amorphous N96Ti4 at 3.284 g/cm³ was studied in ML-r2SCAN+rVV10 (remark: a learned potential made the glass), where its Young's modulus equals 420 GPa.

A neutral Zn vacancy in TiCu5Zn2 in C2/m (Zn-rich) was studied in ML-r2SCAN meta-GGA, where its formation enthalpy equals 1.37 eV.

lanthanum silicon titanium oxynitride glass (La0.5Si0.44Ti0.06O1.5N0.167) was studied in ML-r2SCAN meta-GGA (remark: a learned potential made the glass), where its formation energy equals -3.19 eV/atom.

The (010) surface of BaBe3In2AsO7 in Pnc2 was studied in ML-RPBE, where its E_ads of OH (RPBE) equals -0.29 eV.

the junction between In0.1875Al0.8125As0.9375Sb0.0625 and Zn0.0625Cd0.9375S0.9375Se0.0625, strained to GaSb (001) was studied in ML-HSE06+SOC (remark: this method failed a lab check), where its conduction-band offset (second layer minus the first layer) equals -0.65 eV.

Ru7 Si4 in R-3m, rhombohedral was studied in ML-r2SCAN meta-GGA, where its predicted band gap equals 0.00 eV.

Within ML-r2SCAN meta-GGA, Ca1 Hf5 O24 Ra7 Ti3 in P3m1, trigonal (remark: without LO-TO splitting) is found to have an ω_max(Γ) of 805 cm-1.

Au1 Ca1 In1 in R3m, rhombohedral was studied in ML-r2SCAN meta-GGA, where its ħω_p equals 4.80 eV.

Al4 Hg2 N1 O1 in P-3m1, trigonal was studied in ML-r2SCAN meta-GGA, where its predicted band gap equals 0.00 eV.

Within ML-HSE06+SOC, In0.625Al0.125Ga0.25As/AlAs0.25Sb0.75 on GaSb(001) (remark: this method failed a lab check) is found to have a conduction-band offset (second layer minus the first layer) of 1.06 eV.

Bi3AcAl4O12 in R-3c was studied in ML-HSE06 hybrid DFT, where its predicted band gap equals 4.13 eV.

K1 Mn1 O4 P1 in Pnma, orthorhombic was studied in ML-r2SCAN+U and HSE06, where its high-frequency dielectric constant ε∞ equals 2.63.

Within ML-HSE06 on a learned potential's paths, migration of the Zn vacancy in S1 Zn1 in F-43m, cubic (ion charge: 2, path: the easiest) is found to have a migration energy of 1.24 eV.

Br3 Ge1 Li4 N1 (0 1 -1) in P1, triclinic was studied in ML-r2SCAN meta-GGA, where its surface energy per unit area equals 0.22 J m⁻².

In0.75Ga0.25As/GaAs0.375Sb0.625 on InP(110) was studied in ML-HSE06+SOC (remark: this method failed a lab check), where its conduction-band offset (second layer minus the first layer) equals 0.62 eV.

Within ML-r2SCAN meta-GGA, Al1 K1 O2 in Pbca, orthorhombic is found to have an electron effective mass m* of 0.45 m₀.

Within ML-DD-RSH-CAM with spin-orbit coupling, Ag1 Al1 P2 S6 in P-31c, trigonal is found to have a predicted band gap of 3.58 eV.

As1 Ga1 Ge1 S1 in P3m1, trigonal was studied in ML-r2SCAN+rVV10, where its predicted band gap equals 1.03 eV.

Within ML-r2SCAN meta-GGA, ErYAl2O6 in Pmc21 (remark: without LO-TO splitting) is found to have an ω_max(Γ) of 742 cm-1.

Within an ML model of the study of adsorption in HSE06+D4 (starting from r2SCAN's structures), Al4 As3 Ge1 (2 2 1) in P-43m, cubic is found to have an adsorption energy ΔE_O calculated with HSE06+D4 of -1.22 eV.

WSe2 monolayer in contact with 1T-TaSe2 was studied in ML-r2SCAN+rVV10 with HSE06 band edges (remark: this method failed a lab check), where its electron barrier height equals 1.43 eV.

O8 Pd2 Ru1 Sn4 in I-4m2, tetragonal was studied in ML-HSE06 hybrid DFT, where its formation energy from the elements equals -1.09 eV/atom.

Within ML-r2SCAN+rVV10, Te0.45Sb0.31In0.24 glass (remark: a learned potential made the glass) is found to have a mass per unit volume of 5.94 g/cc.

The (0001) surface of GeTe2 in P-3m1 was studied in ML-rev-vdW-DF2, where its vacuum work function equals 5.12 eV.